| formula | space group | theory | result |
|---|---|---|---|
| NiAl (110)/Pb-terminated PbTiO₃ (100) (tetragonal perovskite type) interface | - | ML-r2SCAN+rVV10 with HSE06 band edges | n-type Schottky barrier 1.0 eV |
| SrPr₂Sc₂O₇ | P2₁ | ML-r2SCAN+rVV10, without spin-orbit coupling, averaged at 300 K, over all directions | average hole effective mass 4 mₑ |